Values estimated by a neural network for possibly hypothetical materials:

| compound | functional | remark | ideal work of separation (W_sep) [J/m^2] |
|---|---|---|---|
| cubic MgAl2O4(100) covered by monoclinic NbAs2(001) | ML-r2SCAN+rVV10 | this method failed a lab check | 2.12 |